Estimates from a network trained on simulations for real and hypothetical materials (not simulated directly):

We ran an ML model of the study of adsorption in HSE06+D4 (starting from r2SCAN's structures) on triclinic WGa₂Al₄O₁₂(001) (P1) and found that its E_ads of H₂O (HSE06+D4) is -1.38 eV. We ran ML-r2SCAN+rVV10 on K6Sc2PaNi2Se10 (C2/c) and found that its mean κ_lat at 300 K with no phonon–isotope scattering (r2SCAN phonon BTE) is 1.01 W/m·K. We ran ML-r2SCAN+rVV10 on hexagonal AuRb₅P₂ (P6₃/mmc) and found that its predicted band gap is 0.48 eV. When antimony on the carbon site in triclinic C₁₆H₁₈NO₃P (P-1) is calculated with ML-HSE06 (remark: further charges may be stable), the acceptor ionization energy (0/−) is 2.84 eV.